# A fitted model's guesses for possibly hypothetical materials (not simulated directly)

When ordered CdTe0.25Se0.5S0.25 (I-42m) is calculated with ML-r2SCAN+rVV10 (remark: without LO-TO splitting), the ω_max(Γ) is 259 cm-1. When RhYO3 (Cmcm) is calculated with ML-r2SCANh (remark: without LO-TO splitting), the ω_max(Γ) is 658 cm-1. We ran ML-r2SCAN+U on CeOF (R3m) (remark: without LO-TO splitting) and found that its ω_max(Γ) is 445 cm-1. We ran ML-PBE0 on SrZrTeO6 (P312) (remark: without LO-TO splitting) and found that its ω_max(Γ) is 691 cm-1. We ran ML-DFT (r2SCAN) on K2CdSc2O8·2H2O (P-1) (remark: without LO-TO splitting) and found that its ω_max(Γ) is 3775 cm-1. When VIrLa7P8 (F-43m) is calculated with ML-r2SCAN+U (remark: without LO-TO splitting), the ω_max(Γ) is 307 cm-1. When Bi2HgGaCsSe6 (P1) is calculated with ML-r2SCAN+rVV10 (remark: without LO-TO splitting), the ω_max(Γ) is 252 cm-1. We ran ML-DFT (r2SCAN) on RbRe4Ag3F32 (P-6m2) (remark: without LO-TO splitting) and found that its ω_max(Γ) is 784 cm-1. We ran ML-DFT (r2SCAN) on Bi2Zn2ScLaO8 (P21) (remark: without LO-TO splitting) and found that its ω_max(Γ) is 650 cm-1. When PtSc2Se2S3 (P-1) is calculated with ML-DFT (r2SCAN) (remark: without LO-TO splitting), the ω_max(Γ) is 344 cm-1. We ran ML-HSEsol on Ca4GeP4 (P42/nmc) (remark: without LO-TO splitting) and found that its ω_max(Γ) is 366 cm-1. When NbCrBa2O6 (Fm-3m) is calculated with ML-r2SCAN+U (remark: without LO-TO splitting), the ω_max(Γ) is 774 cm-1. We ran ML-DFT (r2SCAN) on Mg3SrSi2 (C2/m) (remark: without LO-TO splitting) and found that its ω_max(Γ) is 350 cm-1. We ran ML-DFT (r2SCAN) on SrBiZnNbO6 (Pc) (remark: without LO-TO splitting) and found that its ω_max(Γ) is 776 cm-1. We ran ML-DFT (r2SCAN) on WPd14Al12Y4 (P4mm) (remark: without LO-TO splitting) and found that its ω_max(Γ) is 370 cm-1. When hexagonal perovskite Nb4Ba5O15 is calculated with ML-r2SCANh (remark: without LO-TO splitting), the ω_max(Γ) is 858 cm-1. When CdMn2Ga4CrO12 (P-1) is calculated with ML-DFT (r2SCAN) (remark: without LO-TO splitting), the ω_max(Γ) is 730 cm-1. We ran ML-DFT (r2SCAN) on ZnCdNiHgF8 (P-1) (remark: without LO-TO splitting) and found that its ω_max(Γ) is 485 cm-1. When Tl2SeCl4 (I4/mmm) is calculated with ML-HSEsol (remark: without LO-TO splitting), the ω_max(Γ) is 284 cm-1. When NaLiSc2F8 (Pbcn) is calculated with ML-DFT (r2SCAN) (remark: without LO-TO splitting), the ω_max(Γ) is 593 cm-1. When VIn2Se4 (P-3m1) is calculated with ML-r2SCAN+rVV10 (remark: without LO-TO splitting), the ω_max(Γ) is 266 cm-1. When Sb2VO4 (Pnnm) is calculated with ML-r2SCAN+U (remark: without LO-TO splitting), the ω_max(Γ) is 704 cm-1. We ran ML-hybrid DFT (HSE06) on AlTmN2 (C2/c) (remark: without LO-TO splitting) and found that its ω_max(Γ) is 804 cm-1. We ran ML-DFT (r2SCAN) on bixbyite Nd2O3 (remark: without LO-TO splitting) and found that its ω_max(Γ) is 547 cm-1.